Machine-learning estimates for materials that may not exist (not simulated directly):

VSn2YLa12O24 (space group Pm) / ML-DFT-r2SCAN / optical permittivity ε_opt: 4.44
ZnCa2N2 (space group I4/mmm) / ML-DFT-HSE06 / optical permittivity ε_opt: 5.39
AgLi3(NH2)4 (space group I-4) / ML-DFT-r2SCAN / optical permittivity ε_opt: 2.91
WCa3O6 (space group R3) / ML-DFT-HSE06 / optical permittivity ε_opt: 3.67